Crystal  Theory  Remark  Interfacial work of separation [J/m^2]
bilayer of CuTe<sub>2</sub>I  ML-r²SCAN+rVV10  this method failed a lab check  0.301
bilayer of AgTe  ML-r²SCAN+rVV10  this method failed a lab check  0.366